Estimated by a model fitted to DFT

surrogate r²SCAN+rVV10 gives PdCoO2(01-12)/cubic gallium nitride (111)A (remark: this method failed a lab check: work of separation) a work of interfacial separation of 2.18 J/m^2.
surrogate r²SCAN+rVV10 gives LaCuO3(10-14)/erbium oxyselenide (01-11) (remark: this method failed a lab check: work of separation) a work of interfacial separation of 1.16 J/m^2.
surrogate r²SCAN+rVV10 predicts that SrMg(111)/scandium trialuminide (111) has a work of interfacial separation of 1.9 J/m^2.
surrogate r²SCAN+rVV10 gives zinc selenide (100)/strontium titanate (110) a work of interfacial separation of 0.68 J/m^2.
surrogate r²SCAN+rVV10 predicts that iron palladium (001)/TmIn3(111) has a work of interfacial separation of 2.85 J/m^2.
surrogate r²SCAN+rVV10 predicts that barium(110) in contact with Al-ended Ta2AlC(0001) (remark: this method has passed no lab check, and failed one on pairs that react) has a work of separation (WoS) of 1.75 J/m^2.
surrogate r²SCAN+rVV10 predicts that BaAgSb(10-10)/SrMg2N2(10-11) has a work of interfacial separation of 0.56 J/m^2.
surrogate r²SCAN+rVV10 predicts that bismuth iridate (110)/LiTa3O8(110) (remark: this method failed a lab check: work of separation) has a work of interfacial separation of 0.77 J/m^2.
surrogate r²SCAN+rVV10 gives Ir2Si(001)/niobium arsenide (103) a work of interfacial separation of 2.68 J/m^2.
surrogate r²SCAN+rVV10 gives silver aluminum sulfide (101)/AgIn5Se8(001) a work of interfacial separation of 0.47 J/m^2.
surrogate r²SCAN+rVV10 predicts that Ni(001) on Mo2N(101) (anti-anatase structure) (remark: this method has passed no lab check, and failed one on pairs that react) has a work of separation (WoS) of 4.05 J/m^2.
surrogate r²SCAN+rVV10 gives AuSn(10-11)/sodium fluoride (100) (remark: this method failed a lab check: work of separation) a work of interfacial separation of 0.37 J/m^2.
surrogate r²SCAN+rVV10 predicts that NbPd3(112)/erbium(10-10) has a work of interfacial separation of 3.54 J/m^2.
surrogate r²SCAN+rVV10 gives Nb5B6(010)/nickel carbide (10-14) a work of interfacial separation of 5.19 J/m^2.
surrogate r²SCAN+rVV10 gives tantalum arsenide (101)/Pd7Se4(110) a work of interfacial separation of 2.64 J/m^2.
surrogate r²SCAN+rVV10 predicts that beryllium oxide (10-10)/potassium chloride (100) has a work of interfacial separation of 0.6 J/m^2.
surrogate r²SCAN+rVV10 gives Cmcm ZrSi2(010) on P-62m TaN(10-11) a work of interfacial separation of 3.54 J/m^2.
surrogate r²SCAN+rVV10 predicts that CoPt(100)/tantalum diboride (10-12) has a work of interfacial separation of 4.08 J/m^2.
surrogate r²SCAN+rVV10 gives CuAu3(110)/copper indium sulfide (110) (remark: this method failed a lab check: work of separation) a work of interfacial separation of 1.58 J/m^2.
surrogate r²SCAN+rVV10 gives P-62m Pd2Ge(10-10) on Pm-3m RuAl(100) a work of interfacial separation of 4.27 J/m^2.
surrogate r²SCAN+rVV10 gives niobium monoxide (100)/neodymium monoselenide (100) a work of interfacial separation of 2.37 J/m^2.
surrogate r²SCAN+rVV10 gives cubic boron nitride (110)/ferroelectric orthorhombic zirconia(110) a work of interfacial separation of 2.5 J/m^2.
surrogate r²SCAN+rVV10 predicts that Fm-3m LaS(100) on P63mc MoN(10-10) has a work of interfacial separation of 2.08 J/m^2.
surrogate r²SCAN+rVV10 predicts that NdMg2(100)/Cu2SiS3(010) (remark: this method failed a lab check: work of separation) has a work of interfacial separation of 1.95 J/m^2.